Machine-learning estimates, not calculations

{"formula": "zircon-type HfSiO4", "sg": "I41/amd", "case": "diffusion of the Br_O-V_O complex, q = +3", "xc": "ML-r2SCAN", "migration barrier [eV]": 2.59}
{"formula": "C", "sg": "Fd-3m", "case": "nitrogen at an interstitial site neighboring iron at an interstitial site", "xc": "ML-estimated HSE06", "remark": "shallow levels aren't counted", "donor ionization energy (+1/0) [eV]": 2.67}